According to ML-r²SCAN, a neutral oxygen-site vacancy (V$_{O}$) in orthorhombic gadolinium aluminate (Pnma) (O-rich) has a formation energy of 7.00 eV.
At the ML-r²SCAN level, a neutral P vacancy in ScTiP (F-43m) (P-rich) shows a formation energy of 4.85 eV.
According to ML-r2SCAN+rVV10, a neutral tellurium-site vacancy (V$_{Te}$) in orthorhombic Al$_{4}$GeTe$_{7}$ (Pmn2$_{1}$) (Te-rich) has a formation energy of 2.02 eV.
According to ML-r²SCAN, a neutral nitrogen-site vacancy (V$_{N}$) in trigonal YMgN (P$\bar{3}$m1) (N-rich) has a formation energy of 3.94 eV.
According to ML-r²SCAN, a neutral tungsten-site vacancy (V$_{W}$) in rhombohedral B$_{6}$WO$_{12}$ (R$\bar{3}$) (W-rich) has a formation energy of 15.40 eV.
According to ML-r²SCAN, a neutral indium-site vacancy (V$_{In}$) in orthorhombic InPt$_{6}$Rh$_{5}$ (Cmmm) (In-rich) has a formation energy of 2.44 eV.
At the ML-r²SCAN level, a neutral sulfur-site vacancy (V$_{S}$) in triclinic ZnCu$_{2}$GeSe$_{2}$S$_{2}$ (P1) (S-rich) shows a formation energy of 2.33 eV.
According to ML-r²SCAN, a neutral zinc-site vacancy (V$_{Zn}$) in orthorhombic Sn$_{2}$Zn$_{2}$La$_{3}$ (Immm) (Zn-rich) has a formation energy of 1.14 eV.
At the ML-r²SCAN level, a neutral radium-site vacancy (V$_{Ra}$) in orthorhombic WRa$_{3}$N$_{4}$ (Pbca) (Ra-rich) shows a formation energy of 4.28 eV.
At the ML-r²SCAN level, a neutral oxygen-site vacancy (V$_{O}$) in orthorhombic BeTm$_{2}$O$_{4}$ (Pnma) (O-rich) shows a formation energy of 6.96 eV.
According to ML-r²SCAN, a neutral nitrogen-site vacancy (V$_{N}$) in tetragonal Y$_{3}$Si$_{2}$N (P4/mbm) (N-rich) has a formation energy of 3.44 eV.
At the ML-r2SCAN+rVV10 level, a neutral Zn vacancy in SrZn3Se4 (P-43m) (Zn-rich) shows a formation energy of 3.08 eV.
At the ML-r²SCAN level, a neutral titanium-site vacancy (V$_{Ti}$) in orthorhombic Pd$_{2}$Ti (Cmcm) (Ti-rich) shows a formation energy of 2.76 eV.
According to ML-r²SCAN, a neutral N vacancy in Sc3NbN4 (I4/mmm) (N-rich) has a formation energy of 3.57 eV.
At the ML-r²SCAN level, a neutral Pt vacancy in Ni3Pt (Pm-3m) (Pt-rich) shows a formation energy of 2.28 eV.
At the ML-r²SCAN level, a neutral Ni vacancy in Y2MnNi3 (R-3m) (Ni-rich) shows a formation energy of 1.76 eV.
At the ML-r²SCAN level, a neutral nitrogen-site vacancy (V$_{N}$) in hexagonal FeCa$_{3}$N$_{3}$ (P6$_{3}$/m) (N-rich) shows a formation energy of 2.28 eV.
According to ML-r²SCAN, a neutral cobalt-site vacancy (V$_{Co}$) in tetragonal Ir$_{2}$CoFe (I$\bar{4}$m2) (Co-rich) has a formation energy of 1.62 eV.
At the ML-r²SCAN level, a neutral Y vacancy in Y3Mg2Al7 (R-3m) (Y-rich) shows a formation energy of 2.75 eV.
According to ML-r2SCAN+rVV10, a neutral tellurium-site vacancy (V$_{Te}$) in triclinic Bi$_{9}$Ba$_{24}$SbTe$_{6}$As$_{2}$ (P1) (Te-rich) has a formation energy of 4.55 eV.
At the ML-r²SCAN level, a neutral carbon-site vacancy (V$_{C}$) in hexagonal ZnLi$_{2}$C$_{6}$As (P$\bar{6}$m2) (C-rich) shows a formation energy of 3.42 eV.
According to ML-r²SCAN, a neutral carbon-site vacancy (V$_{C}$) in tetragonal Ti$_{19}$La$_{3}$C$_{17}$N (I$\bar{4}$m2) (C-rich) has a formation energy of 1.21 eV.
According to ML-r²SCAN, a neutral barium-site vacancy (V$_{Ba}$) in cubic barium fluoride (Fm$\bar{3}$m) (Ba-rich) has a formation energy of 14.59 eV.
At the ML-r2SCAN+U level, a neutral O vacancy in MnP5O15 (P21/m) (O-rich) shows a formation energy of 1.50 eV.